Machine-learning estimates, not calculations

[ML-r²SCAN+rVV10] R-3m PtTe(0001) on Cmcm YGe3(001): work per unit area to separate the interface into two free surfaces = 1.04 J/m²
[ML-r²SCAN+rVV10] Cu2CdGeTe4(001)/KCl(110): work per unit area to separate the interface into two free surfaces = 0.34 J/m²